Approximate values from a learned model for possibly hypothetical materials (not first-principles results)

ML-r2SCAN+rVV10 with HSE06 band edges run on AgInGeTe4 (I-4), boron replacing germanium, under the most favorable growth conditions for the defect (remark: further charges may be stable) finished: defect formation energy at mid-gap = 0.71 eV
ML-DFT (r2SCAN) run on Ra2AcRuO6 (C2/m), (101) surface, from the bulk band edges finished: VBM depth below vacuum = 3.84 eV
ML-DFT (r2SCAN) run on Ca6YRh(BO3)6(3-2-12) surface (R-3), from the bulk band edges finished: VBM depth below vacuum = 5.64 eV
ML-DFT (r2SCAN) run on crystalline MoCoC2 on amorphous Al2O3 with 7 O/nm² between them (remark: a learned potential made the glass) finished: work of adhesion Wad for rigid separation = 1.76 J/m²